Ni impurity in Ta at T = 500 K by ML-r2SCAN -> free energy of segregation to grain boundaries -1.3 eV
H impurity in Cu at T = 800 K by ML-r2SCAN -> free energy of segregation to grain boundaries -0.2 eV
monoclinic La3Ta3Zn8(10-1) in P2_1/m by ML-PBEsol -> work function 3.4 eV
Ta2Ba3Te8 in P-6, Ta vacancy by ML-HSE06 (remark: further charges may be stable) -> transition level above valence band (+1/0) 0.4 eV
tetragonal Sr2MgTeO6 in I4/m by ML-r2SCAN+U -> estimated band gap 3.6 eV
Fm-3m TiN(100) on I-42m Cu2ZnSiTe4(001) by ML-r2SCAN+rVV10 with HSE06 band edges (remark: this method failed a lab check) -> electron barrier 0.1 eV
monoclinic Be12AlZn6Hg17S12O24 in Cm by ML-r2SCANh -> formation energy -1.4 eV/atom
Th5Ta2Al6Rh3N in Cmmm by ML-r2SCAN -> plasma frequency 2.5 eV
TiH2/ZnO (000-1) Schottky contact by ML-r2SCAN with HSE06 band edges (remark: this method failed a lab check) -> electron barrier 0.0 eV
monoclinic lithium metaantimonate in P2_1/c by ML-HSE06 -> electronic permittivity 3.4
orthorhombic FrHgPo in Immm by ML-r2SCAN+rVV10 -> mean lattice thermal conductivity with one isotope of each element at 300 K by the Boltzmann equation in r2SCAN 0.4 W/(m K)
amorphous Zr36Bi34Co30 oxide by ML-r2SCAN+rVV10 (remark: a learned potential made the glass) -> formation energy -2.4 eV/atom